## Hf2Mn3Te(20-1) surface [Cm, monoclinic]
ML-RPBE results
OH adsorption energy using the revised PBE functional of Hammer, Hansen and Nørskov: -1.73 eV

## ReSiCo [I4mm], (116) surface
ML-r²SCAN results
surface energy: 2.30 J m⁻²

## Cs2AuCrS4 [Pbam], (100) surface
ML-r²SCAN results
valence band maximum below the vacuum level: 3.85 eV

## Zn3As2C2Se2(10-17) surface [R-3m, rhombohedral]
ML-r2SCAN+rVV10 results
surface energy: 0.44 J m⁻²

## AcB3O6 [C2/c, monoclinic]
ML-HSE results
εs: 8.8

## Zr2Ni2InSb [Pm, monoclinic]
ML-r²SCAN results
estimated band gap: 0.47 eV

## Ba(H2PO2)2 [Ccce, orthorhombic]
ML-r2SCAN+rVV10 results
G: 11.0 GPa

## SrSnO3(010) contacted by rock-salt NbN(100)
ML-r2SCAN+rVV10 with HSE06 band edges results
remark: this method failed a lab check
ΦBn: -0.15 eV

## Ba5Al6O14 [Cmc21, orthorhombic]
ML-r2SCAN+rVV10 results
estimated band gap: 4.30 eV

## BiMg2Se3F(2-1-16) surface [R-3, rhombohedral]
ML-r2SCAN+rVV10 results
surface energy: 0.49 J m⁻²

## Cr2Rh3Ir3(101) surface [Pm, monoclinic]
ML-r²SCAN results
WF: 4.53 eV

## non-crystalline W56Bi44 (at.%)
ML-r2SCAN+rVV10 results
remark: a learned potential made the glass
Young's modulus: 62 GPa

## amorphous ZrO2/RhSi3 interface, interfacial oxygen 7 nm⁻²
ML-r²SCAN results
remark: a learned potential made the glass; this method failed a lab check
eWF: 3.95 eV

## Ti4Fe3Rh2 [C2/m, monoclinic]
ML-r²SCAN results
estimated band gap: 0.00 eV

## Zn2SiS4 [I-4, tetragonal], P_S
an ML model of the study of a defect (r2SCAN, against HSE06's band edges) results
remark: further charges may be stable
defect formation energy for a midgap Fermi level, minimized over the allowed atomic chemical potentials: 1.16 eV

## ZrSi2 contact on InGaP2(001)
ML-r²SCAN results
areal energy density of the interface: -0.22 J m⁻²

## PbCr2TeO8(131) surface [Cmmm, orthorhombic]
ML-r2SCAN+U+rVV10 results
valence band maximum below the vacuum level: 6.38 eV

## Ta2O5–HfO2–TiO2 glass (65.3 mol% Ta2O5, 19.8 mol% HfO2, 14.9 mol% TiO2)
ML-r2SCAN+rVV10 results
remark: a learned potential made the glass
mass density: 7.47 g/cc

## FePd6Ag [Cm, monoclinic]
ML-r²SCAN results
unscreened plasma frequency: 4.75 eV

## GdAlGa2C3 [P213]
ML-HSE results
estimated band gap: 1.45 eV

## NaMoAsS [R3m]
ML-r2SCAN+rVV10 results
bulk modulus B: 80 GPa

## PbI2 monolayer/Ta2Se
ML-r2SCAN+rVV10 with HSE06 band edges results
remark: this method failed a lab check
ΦBn: -0.31 eV

## Y2MgO4 [C2, monoclinic]
ML-r²SCAN results
remark: without LO-TO splitting
maximum zone-center phonon frequency (no LO-TO splitting): 629 cm-1

## Cr2CO(100) surface [I41/amd, tetragonal]
ML-r²SCAN results
surface energy: 1.45 J m⁻²

## ZnO-In2O3-Ga2O3 glass (molar ratio 56.1:26.6:17.3)
ML-r²SCAN results
remark: a learned potential made the glass
εs: 14.0

## C18H17ClN2O2 [P-1]
ML-r²SCAN results
directionally averaged lattice thermal conductivity κl at 300 K for a monoisotopic composition (Peierls–Boltzmann equation, r2SCAN): 1.48 W m⁻¹ K⁻¹

## Ga2CN [R-3m, rhombohedral]
ML-r²SCAN results
bulk modulus B: 164 GPa

## Pb3O2 [Pbcm, orthorhombic], neutral V_O, under oxygen-rich conditions
ML-r²SCAN results
defect formation enthalpy ΔHf: 3.04 eV

## amorphous HfO2/crystalline CrMo interface, interfacial oxygen 7 nm⁻²
ML-r²SCAN results
remark: a learned potential made the glass
unrelaxed work of separation: 2.40 J m⁻²

## Co2Ni2Ir [C2/m], (131) surface
ML-r²SCAN results
surface energy: 2.18 J m⁻²

## SrIn2O4(100) on ScPO4(110)
ML-r2SCAN+rVV10 with HSE06 band edges results
VBO (film relative to the substrate): 0.93 eV

## Y(SeO4)F [C2/m, monoclinic], neutral V_F, under fluorine-rich conditions
ML-r²SCAN results
defect formation enthalpy ΔHf: 4.82 eV